Estimates for ideal, clean interfaces

crystal & method & remark & work of separation [J/m^2] \\
\hline
orthorhombic IrGe(001)/cubic MnS(100) & estimated r2SCAN+rVV10 & this method failed a lab check: work of separation & 1.11 \\